C14H9MnO7 (P-1) by ML-r²SCAN+SOC -> linear spin-splitting coefficient of the conduction band 0.0000 eV Å